Surrogate-model predictions

ML-HSE06 run on Hf0.5Zr0.5O2 in hafnia's polar orthorhombic form, with Hf and Zr in alternate (001) planes, Ti on Hf's site next to Zn on Hf's site (remark: shallow levels aren't counted) finished: -3/-4 level below the conduction band minimum = 0.2 eV
ML-estimated HSE06 run on ferroelectric orthorhombic HfO2, P on O's site next to Sc on Hf's site (remark: shallow levels aren't counted) finished: +6/+4 transition level relative to the CBM (downward) = 4.53 eV
estimated HSE06 hybrid DFT run on C [Fd-3m], complex formed by substitutional magnesium and a vanadium interstitial defect (remark: shallow levels aren't counted) finished: Ec − ε(+1/0) = 3.16 eV
ML-estimated HSE06 run on quartz (SiO2) [P3221], nearest-neighbour configuration of Nb occupying one Si site and the Cu_i defect (remark: shallow levels aren't counted) finished: distance of the +1/0 level below the conduction band = 3.39 eV
ML-HSE06 run on cubic Sc2O3, vacant Sc site next to a vacant Sc site (remark: shallow levels aren't counted) finished: energy of the 0/-2 transition below the conduction band bottom = 3.88 eV
ML-estimated HSE06 run on MgO [Fm-3m], Li occupying one Mg site with N at a site normally held by O as its nearest neighbour (remark: shallow levels aren't counted) finished: distance of the +2/0 level below the conduction band = 5.46 eV
ML-HSE06 run on 4H-SiC [P63mc], Cd_C-V_Si complex (remark: shallow levels aren't counted) finished: +2/+1 thermodynamic level below the CBM = 2.91 eV
ML-predicted HSE06 run on HfSiO4 [I41/amd], interstitial H atom in the first coordination shell of Ta at a site normally held by Hf (remark: shallow levels aren't counted) finished: transition level below conduction band (-1/-2) = 1.07 eV
surrogate HSE06 run on β-Ga2O3 [C2/m], complex of Si on the Ga site and an extra, interstitial F atom (remark: shallow levels aren't counted) finished: distance of the +1/0 level below the conduction band = 3.24 eV
estimated HSE06 run on bromellite (BeO), one C atom in place of a host Be atom paired with an extra N atom between lattice sites at nearest-neighbour distance (remark: shallow levels aren't counted) finished: ε(+3/+2) measured down from the conduction band edge = 8.79 eV
ML-estimated HSE06 run on θ-Al2O3, Ga-on-Al substitution and the Mn interstitial side by side (remark: shallow levels aren't counted) finished: charge transition level (+2/+1) below the conduction band minimum = 3.8 eV
ML-HSE06 run on bixbyite In2O3, S_O-Zr_In complex (remark: shallow levels aren't counted) finished: transition level below conduction band (+7/+5) = 2.07 eV
ML-HSE06 run on zircon, ZrSiO4, one Mo atom in place of a host Si atom directly beside Sn at a site normally held by Zr (remark: shallow levels aren't counted) finished: transition level below conduction band (+2/+1) = 3.49 eV